Machine-learning estimates for possibly hypothetical materials

Mn2CrGa (space group F-43m) was studied in ML-r2SCAN, quasi-harmonic to first order, where its mean linear thermal expansion coefficient at 300 K from r2SCAN equals 17.1 ×10⁻⁶ K⁻¹.